Within ML-r²SCAN, monoclinic Ga₃MgZn in P2₁/m, monoclinic is found to have a bare conduction-electron plasma energy E_p of 6.94 eV.